Read every value below as a machine-learned estimate of what the stated method would give, not as a calculation or measurement. Some random noise has been added.

Within surrogate HSE06, the binding energy (neutral pair relative to its separate neutral parts, positive if bound) for a single vanadium interstitial and Mn occupying one Si site side by side in Si (Fd-3m) comes to about 2.49 eV.
Note on Se substituting for Si next to Ag at an interstitial site in SiGe: neutral-pair binding energy (positive when the pair is more stable than its separate neutral parts) with surrogate HSE06 is about 0.93 eV.
Applied to Fe at an interstitial site paired with the O-on-Si substitution at nearest-neighbour distance in SiGe (F-43m), surrogate HSE06 gives the defect binding energy (pair and separate parts all uncharged, positive means bound) as about 1.90 eV.
Note that the surrogate HSE06 pair binding energy (energy of the isolated neutral defects minus that of the neutral pair) for a complex of an extra Li atom between lattice sites and a substitutional In atom at nearest-neighbour separation in silicon is 1.54 eV.
As for the Ta_Si substitutional defect directly beside the Sb-on-Si substitution in Si, the association energy (energy released on pairing, with all species neutral) with surrogate HSE06 comes out at 0.74 eV.
Modelling Zr substituting for Si adjacent to the V_Ge defect in SiGe (F-43m) with surrogate HSE06, one finds that the binding energy (separated minus paired, all defects neutral) is 2.8 eV.
In the case of a monovacancy with one Ge and one Te substituted in its first shell in Si, the cluster binding energy (isolated neutral vacancy and dopants minus the neutral cluster) from surrogate HSE06 is 3.2 eV.
If surrogate HSE06 is used for an extra Ni atom between lattice sites adjacent to the S_Ge substitutional defect in Ge (Fd-3m), the resulting defect-pair binding energy (all species neutral, positive for attraction) is about 1.2 eV.
Estimated total binding energy (energy released on assembling the neutral cluster from isolated neutral defects) for the dopant-decorated vacancy Sb2GaV in Ge (surrogate HSE06): 3.6 eV.
Evaluating the neutral-state binding energy for the first-neighbour pair formed by a single S atom replacing Ge and the F-on-Si substitution in SiGe (F-43m) with surrogate HSE06 gives 2.1 eV.
With the surrogate HSE06 functional, the incremental interstitial binding energy for the defect in silicon made by adding an extra Au atom between lattice sites to a dopant-vacancy complex of composition N3V (remark: all defects neutral) works out to 3.45 eV.
Question: For the F_i defect attached to a vacancy with one Bi on neighbouring lattice sites in silicon, what is the attachment energy (one extra neutral interstitial joining a neutral cluster, positive if bound) in surrogate HSE06? Answer: 2.45 eV.
Question: For the AlV cluster in Si with the Cl interstitial attached (remark: all defects neutral), what is the interstitial trapping energy in surrogate HSE06? Answer: about 3.9 eV.
This section concerns SiGe containing the Ni_Si substitutional defect and Pt substituting for Si as nearest neighbours, whose binding energy (drop in energy from two distant neutral defects to one neutral pair) in surrogate HSE06 is 0.32 eV.
The value we adopt for the surrogate HSE06 pair binding energy (neutral charge states, negative if unbound) of a single Ta interstitial as a nearest neighbour of a single Cu atom replacing Si in SiGe (F-43m) is 2.4 eV.
